Estimates, from a fitted model

For each compound: ML-estimated band gap [eV]; ML-estimated Debye temperature θ_D [K]; ML-estimated formation enthalpy [eV atom⁻¹]; ML-estimated bulk modulus [GPa]; ML-estimated volume per atom [Å³]
Mg0.97Ga1.9206Fe0.0594O4 is 4.4 623 -2.52 190 10.2
Ag2As8Cd3Mg is 0.8 210 -0.15 57 23
AlSi0.95S0.05Se is 2.0 291 -0.72 35 23
RbTi2BiO6 (space group #99) is 3.3 370 -2.64 80 13.2
SbSBr0.99Cl0.01 is 2.2 163 -0.49 22 26
Sn3AsS5F (space group #14) is 1.7 206 -0.66 25 24
CeZn3P2.95Si0.05 is 0.48 337 -0.74 74 20
ScH3 is 2.4 708 -0.52 90 7.7
Cs2ZrBr2Cl4 (space group #225) is 4.1 144 -2.20 13 33
Pr2Se4O11 is 4.4 281 -1.88 45 14.9
In1.82Ga0.18Se3 is 1.8 186 -0.65 34 28
CsBaTmSe3 is 2.9 183 -2.09 33 33
Cs2AgBiCl3.54I2.46 is 2.3 137 -1.29 23 36
ScSbLuO4Br (space group P4/mmm) is 2.7 305 -2.82 76 16.0
RbZrPSe5 is 1.7 171 -0.98 20 29
Li5AgGe2S7 is 3.0 315 -0.99 40 19.6
Cs4Fe2O5 is 2.6 207 -1.69 38 22
Ca3N2(SiO4)3 is 4.1 523 -2.59 80 12.0
KSr0.36B0.64CF6 is 8.4 233 -2.78 17 14.4
I2O7 is 3.1 275 -0.14 28 14.4
AlTe0.84Se0.16 is 1.9 214 -0.56 31 28
Li2ZnSn0.97Ge0.03S4 is 2.9 315 -1.06 43 21
Cs2ZnSnS4 is 3.1 169 -1.14 20 31
Cu0.95Ba0.05B2O4 is 3.9 780 -2.26 170 8.9
SnZn2Se3 is 1.6 216 -0.62 36 25
Bi6Pb4O13 is 2.6 186 -1.22 35 18.0
AgCr0.2Sc0.8TiS4 is 0.9 290 -1.33 80 19.9
Cs2HgPdI8 is 1.3 91.3 -0.76 12 42
GeSb2 is 0.44 214 -0.03 40 27
Na1.95K0.05MoS4 (space group #121) is 2.2 215 -0.91 20 24
IrSiSe is 1.2 394 -0.60 160 16.9
Na5AlGa2Se7 is 2.9 204 -1.15 28 25